ML estimates for known or invented materials

When amorphous Co59P12Ga18Fe11 is calculated with ML-r2SCAN (remark: a learned potential made the glass), the density is 8.16 g/cm³. We ran ML-r²SCAN+rVV10 on non-crystalline silicon zirconium boron oxynitride (Si₀.₈₇Zr₀.₀₇B₀.₀₆O₀.₅₇₁N₀.₉₃₂) (remark: a learned potential made the glass) and found that its density is 3.00 g/cm³. We ran ML-r²SCAN+rVV10 on non-crystalline As₀.₆₁S₀.₃₉ (remark: a learned potential made the glass) and found that its density is 3.65 g/cm³. We ran ML-r²SCAN+rVV10 on non-crystalline Ta₀.₆₇Ba₀.₂₅B₀.₀₈Ox (remark: a learned potential made the glass) and found that its density is 6.85 g/cm³.